Mg2Tl2O3F8 (space group #15) by ML-r²SCAN+rVV10 shifted to the HSE06 gap => birefringence at 589 nm 0.137
Li2ThI6 (space group #162) by ML-r²SCAN+rVV10 shifted to the HSE06 gap => birefringence at 589 nm 0.028
SrLaTiNpO6 (space group Pc) by ML-r²SCAN+U => birefringence at 589 nm 0.162
Ca8Al4GaFe3O20 (space group P-1) by ML-r²SCAN shifted to the HSE06 gap => birefringence at 589 nm 0.044
Rb4CeYIn2O8 (space group P2/m) by ML-r²SCAN+U shifted to the HSE06 gap => birefringence at 589 nm 0.068
IF (space group #150) by ML-r²SCAN+rVV10 shifted to the HSE06 gap => birefringence at 589 nm 0.66
Pb2CdO2Cl2 (space group #12) by ML-r²SCAN shifted to the HSE06 gap + SOC => birefringence at 589 nm 0.085
KVOCl4 (space group #5) by ML-r²SCAN+rVV10 shifted to the HSE06 gap => birefringence at 589 nm 0.36
Cs2NaTlSb2 (space group #72) by ML-r²SCAN+rVV10 shifted to the HSE06 gap => birefringence at 589 nm 0.69
Sr2TlNbO6 (space group P21/c) by ML-r²SCAN shifted to the HSE06 gap => birefringence at 589 nm 0.0152
Mg5PbS6 (space group #12) by ML-r²SCAN+rVV10 shifted to the HSE06 gap => birefringence at 589 nm 0.0168
YAc2NpO8 (space group #10) by ML-r²SCAN shifted to the HSE06 gap => birefringence at 589 nm 0.212